Approximate values from a learned model (not first-principles results)

Te migration by the vacancy mechanism in Bi2Te3 (space group R-3m) (charge: -2, path: the easiest) was studied in ML-HSE06 on a learned potential's paths, where its migration energy barrier equals 1.14 eV.

Sc vacancy migration in PtScSb (space group F-43m, #216) (path: the easiest) was studied in ML-HSE06 on a learned potential's paths, where its migration energy barrier equals 2.32 eV.

Li vacancy migration in Li₂MgN₄O₁₂ (space group P2₁/c, #14) (ion charge: 1, path: the easiest) was studied in ML-HSE06 on a learned potential's paths, where its migration energy barrier equals 0.68 eV.

Mn migration by the vacancy mechanism in MnAl2O5 (space group Cmcm) (charge: 2, path: the easiest) was studied in ML-HSE06 on a learned potential's paths, where its migration energy barrier equals 2.19 eV.

O vacancy migration in CrYLaO₆ (space group Pc, #7) (ion charge: -2, path: the easiest) was studied in ML-HSE06 on a learned potential's paths, where its migration energy barrier equals 0.54 eV.

Within ML-HSE06 on a learned potential's paths, Ti hopping between interstitial positions in Ti₂CrFe₂O₈ (space group Pc, #7) (ion charge: 1, path: the easiest) is found to have a migration energy barrier of 1.72 eV.

Within ML-r²SCAN on a learned potential's paths, La migration by the vacancy mechanism in La4Ir2Te (space group P-3) (path: the easiest) is found to have a migration energy barrier of 1.03 eV.

W vacancy migration in W (space group Im-3m, #229) (path: the easiest) was studied in ML-r²SCAN on a learned potential's paths, where its migration energy barrier equals 2.08 eV.

Li hopping between interstitial positions in BiSr₂LiSe (space group P6₃/mmc, #194) (ion charge: 2, path: the easiest) was studied in ML-HSE06 on a learned potential's paths, where its migration energy barrier equals 0.41 eV.

Within ML-r²SCAN on a learned potential's paths, Zr migration by the vacancy mechanism in Zr5Ge3 (space group P63/mcm) (path: the easiest) is found to have a migration energy barrier of 1.72 eV.

S migration by the vacancy mechanism in Zn3MgS4 (space group I-42m) (charge: -2, path: the easiest) was studied in ML-r²SCAN on a learned potential's paths, where its migration energy barrier equals 1.47 eV.

Zn hopping between interstitial positions in wurtzite-derived MoZn₃N₄ (ion charge: 2, path: the easiest) was studied in ML-r²SCAN on a learned potential's paths, where its migration energy barrier equals 0.29 eV.

Br hopping between interstitial positions in CaBr₂ (space group Pnma, #62) (ion charge: -1, path: the easiest) was studied in ML-HSE06 on a learned potential's paths, where its migration energy barrier equals 0.04 eV.

Ti vacancy migration in Sn₃TiNd₄O₁₄ (space group P4₃, #78) (ion charge: 2, path: the easiest) was studied in ML-r²SCAN on a learned potential's paths, where its migration energy barrier equals 2.83 eV.

F vacancy migration in NaFe₃Al₆Si₆O₃₀Tl₃F (space group R3m, #160) (ion charge: -1, path: the easiest) was studied in ML-HSE06 on a learned potential's paths, where its migration energy barrier equals 4.52 eV.

Within ML-r²SCAN on a learned potential's paths, P hopping between interstitial positions in AlHf₂P (space group Immm, #71) (path: the easiest) is found to have a migration energy barrier of 1.13 eV.

Within ML-r²SCAN on a learned potential's paths, Al hopping between interstitial positions in Al₃ScP₄ (space group P-43m, #215) (ion charge: 3, path: the easiest) is found to have a migration energy barrier of 1.17 eV.

Within ML-r²SCAN on a learned potential's paths, In migration by the interstitial mechanism in In4AsP3 (space group P-43m) (charge: 3, path: the easiest) is found to have a migration energy barrier of 0.85 eV.

Within ML-r²SCAN on a learned potential's paths, N vacancy migration in NbHf₇N₈ (space group Fm-3m, #225) (path: the easiest) is found to have a migration energy barrier of 2.95 eV.

H vacancy migration in PrHF₁₀Ga₂ (space group P2₁/c, #14) (ion charge: 1, path: the easiest) was studied in ML-r²SCAN on a learned potential's paths, where its migration energy barrier equals 1.42 eV.

O vacancy migration in Sr₂GeO₄ (space group Cmce, #64) (ion charge: -2, path: the easiest) was studied in ML-r²SCAN on a learned potential's paths, where its migration energy barrier equals 0.52 eV.

Within ML-r²SCAN on a learned potential's paths, O vacancy migration in LaH₃S₃O₁₂ (space group P6₃, #173) (ion charge: -2, path: the easiest) is found to have a migration energy barrier of 0.71 eV.

Within ML-r²SCAN on a learned potential's paths, Nb hopping between interstitial positions in W₂Nb (space group P-3m1, #164) (path: the easiest) is found to have a migration energy barrier of 0.43 eV.